Estimates, from a fitted model

# ML-estimated bandgap [electron-volts]; ML-estimated highest phonon frequency [cm⁻¹]; ML-estimated bulk modulus [GPa]; ML-estimated room-temperature thermal conductivity [W/m·K]
Bi₁.₇₄In₀.₂₆Se₃ is 0.58 184 44.1 0.63
tetragonal Rb₁.₉K₀.₁TeBr₆ [No. 128] is 2.1 204 15.0 0.446
CuAsSe₃ is 1.2 279 29.1 1.51
Rb₂Hf(BrO₃)₆ is 4.8 863 20.6 1.07
SnYBO₄ is 3.5 1256 83 2.42
V2Fe2P2Se11 is 1.0 468 27.6 2.58
ZnCd₃(SBr₂)₂ is 3.0 329 27.9 0.86
Al₀.₁₅In₀.₈₅P is 1.7 399 72 11.5
Sr0.97Ca0.03Co2V2O8 is 1.8 930 71 2.34
RbZn₄In₅Te₁₂ is 1.5 205 25.7 1.02
BiSF₀.₈₇Cl₀.₁₃ is 1.8 368 42.2 0.95
Au2ZnGeSe4 is 0.9 262 53 0.77
Ni₂HfO₃F₂ is 4.2 724 157 4.97
NdOBiSe₂ is 0.73 384 64 1.42
Rb3YAs2S8 is 2.3 471 18.6 0.90
GaSi₃AgS₈ is 3.3 637 32.5 1.08
KAlSe₂ is 3.5 406 21.9 1.59
YSeBr is 3.1 225 25.1 2.79
ZnAl₀.₄₉Ga₁.₅₁O₄ is 4.9 723 199 8.2
triclinic H₇C₇Se₁.₂IN₂O₁.₈ [No. 2] is 3.0 3346 10.6 1.52
Ce₀.₇₅Nd₀.₂₅TlTe₂ is 1.0 150 31.6 0.71
Bi₁.₄₁Sb₀.₅₉YO₄Cl is 2.2 578 76 1.55
Bi₀.₇₉Yb₀.₂₁PO₄ is 3.6 1150 71 1.96
Zn₀.₄Cd₀.₆GaAlS₄ is 3.7 451 48.8 1.87
SmSeF is 2.2 301 91 3.13
Cu2O4Pb is 1.2 632 129 2.83
Cd₀.₉₃Ga₀.₀₇O is 2.7 452 140 5.00
Nd₃NiIn₀.₂Ga₀.₈S₇ is 1.8 408 65 1.23
IBr₀.₀₅Cl₄.₉₅ is 2.6 379 8.9 0.69
Ho₄TmBiO₉ is 3.4 674 137 1.48
Ca0.2Zn0.8TiO3 [P1] is 3.1 772 193 2.49
BiSbS₄ is 1.3 426 33.3 1.09